# Approximate values from a learned model for materials that may not exist

[ML-r²SCAN+rVV10 and r²SCAN] SrYCsTe2S (Cmcm): electron polaron mass = 0.7 m_e